Estimates, from a fitted model

For each compound: ML-estimated atomic volume [Å³]; ML-estimated heat conductivity [W/(m K)]; ML-estimated formation enthalpy [eV/atom]
YbAu3Co7, 14.1, 17, -0.08
K2CaSe2O6, 16.5, 1.7, -1.9
La2Ti2.4Zr0.6Ag2O10, 12.8, 1.2, -3.0
Mn2O9W3 (#14), 11.5, 5.1, -2.2
SmMgFe2O8, 12.8, 2.9, -2.0
Mg2Ge7S2O7, 17.3, 2.7, -1.5
BaGd6Y2Mo2O19, 14.0, 1.3, -3.4
HoLa2FO4, 15.7, 2.5, -4.0
K2NaPbF6, 16.8, 1.4, -2.7
PrFe0.56Ru0.44AsO, 17.4, 2.8, -1.9
Pr3CrWO9, 12.6, 2.2, -3.2
V3Al2NiS, 13.7, 5.1, -0.57
Tb3MnB7, 11.7, 7.2, -0.64
InCuAsS5, 22, 1.7, -0.33
GaH4O2I3, 22, 1.2, -0.9
Na3HoGe2O7, 14.1, 2.3, -2.4
DyAl5Pd3, 16.8, 35, -0.8
Bi3CCl3, 29, 0.78, -0.32
K2GdAlSi4O12 (#15), 14.3, 2.3, -3.2
Rb2LiIn4As3Se12, 29, 0.60, -0.65
V2Li10Se2O13, 10.3, 1.8, -2.1
Cs2V2Sb2O11 (#14), 16.5, 1.9, -2.1
Li0.2Cd0.99Be0.01P2, 22, 2.1, -0.25
Er2Ga, 25, 6.1, -0.55